Values estimated by a neural network

Q: What does ML-r²SCAN+rVV10 give for Rb2AgBP2 in #12?
A: The distance to the next conduction band is 0.30 eV.